Output of a DFT surrogate for real and hypothetical materials (not simulated directly).

We ran ML-r2SCAN with HSE06 band edges on the PtSn2–O-terminated diamond(001) interface (remark: this method failed a lab check) and found that its ΦBn is 3.13 eV.

When C12H8Ag2CoN8 (space group C2/c) is calculated with ML-r2SCAN+rVV10, the effective mass of electrons is 16.5 m_e.